Estimates for ideal, clean interfaces

Within ML-estimated r2SCAN+rVV10, a film of Zr3AlN(001) (Cmcm) on PtTe(0001) (R-3m) is found to have a work of separation of 1.89 J/m².